Neither calculated nor measured, every value below is a machine-learned model's estimate of what the named method would find. Some random noise has been added.

As for N-terminated tungsten carbide-type tantalum nitride (10$\bar{1}$2) coated with tungsten(110), with 1.00 ML of oxygen at the boundary (remark: this method has passed no lab check, and failed one on pairs that react), the work of separation with ML-r²SCAN+rVV10 comes out at 1.58 J/m2.
ML-DFT (r2SCAN) puts the interfacial work of separation (both surfaces relaxed, impurity retained by the one that binds it more strongly) for an interface holding 3.0e14 atoms/cm² of chlorine between nickel monoaluminide (110) and Ta-terminated ditantalum boride (001) (remark: not checked against measurements) at about 1.19 J/m2.
Density functional theory with ML-DFT (r2SCAN) puts the interfacial work of separation (both surfaces relaxed, impurity retained by the one that binds it more strongly) for the rhodium(001)/corundum-type gallium oxide (11$\bar{2}$0) interface with 1 ML of oxygen (remark: not checked against measurements) at 0.0 J/m2.
The entry for the molybdenum(110)/TaN-terminated ditantalum nitride (11$\bar{2}$1) interface after the addition of nitrogen at a dose of 2.9e14 cm^-2 (remark: this method has passed no lab check, and failed one on pairs that react) records the ML-r²SCAN+rVV10 relaxed film-substrate work of separation as about 4.0 J/m2.
In the case of niobium(110) bonded to divanadium carbide (111) with carbon impurities at 4.5e14 cm⁻² in between (remark: this method has passed no lab check, and failed one on pairs that react), the relaxed separation work (lower of the values for leaving the impurity on the film or on the substrate) from ML-r²SCAN+rVV10 is 4.5 J/m2.
For reference, the ML-DFT (r2SCAN) work of separation for an interface holding 10.0 atoms/nm² of manganese between rhodium(001) and β-silicon nitride-type silicon nitride (0001) (remark: not checked against measurements) is 3.5 J/m2.
The film-substrate work of separation (including relaxation, with the impurity remaining on the surface where it is more stable) obtained with ML-r²SCAN+rVV10 for silver(111) on rhenium diboride (11$\bar{2}$0) with 5.3 atoms of oxygen per square nanometre trapped beneath the film (remark: this method has passed no lab check, and failed one on pairs that react) is 1.59 J/m2.
Evaluating the relaxed work of separation for gold(111) in contact with lithium tantalate (10$\bar{1}$0) across an interface containing an amount of sulfur equivalent to 0.85 ML (remark: this method failed a lab check: a work of adhesion's change between two substrates) with ML-r²SCAN+rVV10 gives 0.49 J/m2.
With exchange and correlation described by ML-DFT (r2SCAN), the relaxed work of adhesion for bismuth(0001)/C49-type titanium disilicide (010) with an amount of chlorine equivalent to 2.14 ML between film and substrate (remark: not checked against measurements) is 0.2 J/m2.
For reference, the ML-DFT (r2SCAN) work of adhesion (energy per area to part the interface into relaxed surfaces, leaving the impurity where the energy is lower) for the interface between CuAu(101) and Hf-terminated hafnium diboride (0001) containing 1/3 ML of aluminum (remark: not checked against measurements) is 3.6 J/m2.
[ML-DFT (r2SCAN)] The work of separation (relaxed separated slabs minus the joined interface, per unit area, with the impurity on its preferred side) for an overlayer of tin(100) on Ga-terminated Ti$_2$GaC(0001) with chlorine impurities at 6.2e14 cm⁻² at the buried interface (remark: not checked against measurements) is 0.3 J/m2.
For the interfacial work of separation (both surfaces relaxed, impurity retained by the one that binds it more strongly) for an overlayer of aluminum(111) on MgB-terminated magnesium diboride (10$\bar{1}$4) with 6.8e14 nitrogen atoms per square centimetre at the buried interface (remark: this method has passed no lab check, and failed one on pairs that react), the ML-r²SCAN+rVV10 value is 2.2 J/m2.
Within ML-r²SCAN+rVV10, the relaxed separation work for the tantalum(110)/hafnium carbide (001) boundary decorated with 8.4 atoms of carbon per square nanometre (remark: this method has passed no lab check, and failed one on pairs that react) comes to 3.38 J/m2.
The work of separation that ML-DFT (r2SCAN) assigns to the bismuth(0001)/gallium nitride (10$\bar{1}$0) junction incorporating 12.9 boron atoms per square nanometre (remark: not checked against measurements) is 0.5 J/m2.
Method: ML-r²SCAN+rVV10; property: relaxed separation work; structure: rhodium(001) bonded to thorium dioxide (111) with 11.1 hydrogen atoms per square nanometre in between (remark: this method failed a lab check: a work of adhesion's change between two substrates); value: 0.9 J/m2.
For a film of titanium aluminide (101) on Hf-terminated strontium hafnate (101) with 1.4e15 carbon atoms per square centimetre at the interface (remark: not checked against measurements), the relaxed adhesion energy (work per area to split the interface, minimized over which surface keeps the impurity) at the ML-DFT (r2SCAN) level of theory is 0.4 J/m2.
Question: For an overlayer of silver(111) on calcium molybdate (112) with oxygen impurities at 3.0e14 cm⁻² at the buried interface (remark: this method failed a lab check: a work of adhesion's change between two substrates), what is the interfacial work of separation (both surfaces relaxed, impurity retained by the one that binds it more strongly) in ML-r²SCAN+rVV10? Answer: 0.9 J/m2.
Applied to Si-terminated lanthanum oxyorthosilicate (010) coated with rhodium(111), with nitrogen at an areal density of 4.8 nm^-2 at the boundary (remark: not checked against measurements), ML-DFT (r2SCAN) gives the relaxed work of separation (cost per unit area of detaching the film, with the impurity on the more favourable face) as 0.7 J/m2.
